* BiLi$_4$Rb$_2$Sb [Pmm2, no. 25]: ML-r²SCAN magnitude of the piezoelectric charge constant under hydrostatic pressure 0.90 pC/N